Surrogate-model predictions

Compound	Functional	Remark	Result
P6/mmm TaB2(10-11) on P63/mmc SrAgP(10-10)	ML-estimated r²SCAN+rVV10	this method failed a lab check: work of separation	work of separation per unit area 0.84 J/m^2
Fe3C(010) grown on TmAu(110)	ML-estimated r²SCAN+rVV10	-	work of separation per unit area 3.08 J/m^2
GeS(001) grown on Sc4C3(110)	ML-estimated r²SCAN+rVV10	-	work of separation per unit area 2.5 J/m^2
Rh(001) on top of Ta-ended TaN(0001) (ε-TaN type)	ML-estimated r²SCAN+rVV10	this method has passed no lab check, and failed one on pairs that react	interface separation energy 6.75 J/m^2
ZrTe3(001) grown on KrF2(101)	ML-estimated r²SCAN+rVV10	this method failed a lab check: work of separation	work of separation per unit area 0.3 J/m^2
CuZn(110) on top of zircon-structured HfSiO4(101)	ML-estimated r²SCAN+rVV10	this method failed a lab check: a work of adhesion's change between two substrates	interface separation energy 1.16 J/m^2
TmTl(110) grown on InGaAs2(112) [zincblende (110)]	ML-estimated r²SCAN+rVV10	this method failed a lab check: work of separation	work of separation per unit area 1.51 J/m^2
TiC(100) grown on MgBe2N2(0001)	ML-estimated r²SCAN+rVV10	this method failed a lab check: work of separation	work of separation per unit area 0.78 J/m^2
Pnma PdSi(011) on P21/c Pd7Se2(001)	ML-estimated r²SCAN+rVV10	-	work of separation per unit area 3.08 J/m^2
I4/mmm In(001) on I41md TaAs(001)	ML-estimated r²SCAN+rVV10	-	work of separation per unit area 2.99 J/m^2
Pm-3m PdCu3(110) on P42/mnm ZnF2(101)	ML-estimated r²SCAN+rVV10	this method failed a lab check: work of separation	work of separation per unit area 0.87 J/m^2
Ta(110) grown on SrTe(100)	ML-estimated r²SCAN+rVV10	this method failed a lab check: work of separation	work of separation per unit area 1.21 J/m^2
ScSi(010) grown on Y2Si2O7(110)	ML-estimated r²SCAN+rVV10	this method failed a lab check: work of separation	work of separation per unit area 1.19 J/m^2
NbSb2(10-1) grown on BaI2(101)	ML-estimated r²SCAN+rVV10	this method failed a lab check: work of separation	work of separation per unit area 0.32 J/m^2
In(101) grown on NdGa2(10-11)	ML-estimated r²SCAN+rVV10	-	work of separation per unit area 1.59 J/m^2
SrNbO3(101) grown on tetragonal HfO2(001)	ML-estimated r²SCAN+rVV10	this method failed a lab check: work of separation	work of separation per unit area 1.49 J/m^2
Sr(001) on TaN(10−10) (tungsten carbide structure)	ML-estimated r²SCAN+rVV10	this method has passed no lab check, and failed one on pairs that react	interface separation energy 1.89 J/m^2
V(110) grown on Mo3Ga(110)	ML-estimated r²SCAN+rVV10	-	work of separation per unit area 5.39 J/m^2
HfSiS(001) grown on Si2N2O(110)	ML-estimated r²SCAN+rVV10	this method failed a lab check: work of separation	work of separation per unit area 1.47 J/m^2
monoclinic MoO2(10-1) grown on NaHF2(11-20)	ML-estimated r²SCAN+rVV10	this method failed a lab check: work of separation	work of separation per unit area 0.72 J/m^2
LuPd(100) grown on NbAs(101)	ML-estimated r²SCAN+rVV10	-	work of separation per unit area 3.37 J/m^2
LaCu2(10-11) grown on GaGeTe(0001)	ML-estimated r²SCAN+rVV10	this method failed a lab check: work of separation	work of separation per unit area 0.73 J/m^2
ZrSiSe(001) grown on LiF(100)	ML-estimated r²SCAN+rVV10	this method failed a lab check: work of separation	work of separation per unit area 0.27 J/m^2
Al(001) on N-ended MoN(11−20) (δ-MoN structure)	ML-estimated r²SCAN+rVV10	this method has passed no lab check, and failed one on pairs that react	interface separation energy 1.97 J/m^2